{"formula": "W2Fe5As", "sg": "P2/m, no. 10", "xc": "ML-r²SCAN", "atomic volume [Å3/atom]": 13.1}